{"compound": "Tm7BiSe4O8", "space_group": "I4/mmm", "method": "ML-DFT-r2SCAN", "formation energy per atom [eV/atom]": -3.17}